Properties predicted by machine learning (not simulated directly):

With ML-r2SCAN+U, we obtain for CaCu3V4O12 (#148) a largest atomic magnetic moment of 0.83 Bohr magnetons.
Calculations on the (011) surface of Bi2TiO5 (Pnma) (from the bulk band edges) with ML-DFT-HSE06 yield a CBM depth below vacuum of 2.53 eV.
Calculations on Nb4SiC2Se (#166) with ML-DFT-r2SCAN yield a longitudinal wave velocity of 6.63 km s⁻¹.
Calculations on Ru2Rh3Co2 (#65) with ML-DFT-r2SCAN yield a reflectance at a wavelength of 650 nm of 77.0 %.
Calculations on Al14V8AsPt (#187) with ML-DFT-r2SCAN yield a ρλ product along the best axis of 27.9 ×10⁻¹⁶ Ω m².
With ML-r2SCAN with HSE06's shift, we obtain for amorphous Si76Al24 oxynitride with 42% N (remark: a learned potential made the glass; this method failed a lab check) a n (λ = 633 nm) of 1.756.
With ML-vdW-DF3-opt2, we obtain for BiAgO2 (P21/m) a volume of 17.2 Å³ per atom.
With ML-r2SCAN+rVV10 and r2SCAN, we obtain for MgSiAs2 (#122) a h⁺ polaron binding energy of 9.8 meV.